# ML estimates for possibly hypothetical materials

a-Al35.6Li7.3O57.1 / ML-r2SCAN+rVV10 (remark: a learned potential made the glass) / Young's modulus (Y) 140 GPa
MnIn2I6Br2 [C2/m] / ML-HSE06 / estimated bandgap energy 2.73 eV
BaAg2SnTeS3 [P1] / ML-r2SCAN and r2SCAN+rVV10 / total (electronic + ionic) dielectric constant 13.0
YMn2Si2 [I4/mmm] / ML-r2SCAN / estimated bandgap energy 0.00 eV
Ba2Cu3 [R-3m], (0001) surface / ML-r2SCAN+rVV10 / electron work function 2.71 eV
Ga2SiSe [I-42d], (100) surface / ML-RPBE / RPBE ΔE_ads(*N) 0.24 eV
CaGe2O5 [Pbam], cobalt substitutional on germanium (CoGe) / ML-r2SCAN with HSE06 band edges (remark: further charges may be stable) / (0/+1) CTL above the VBM 0.97 eV
Ge3Se7 [P-1], (100) surface / ML-r2SCAN / ionization potential 5.91 eV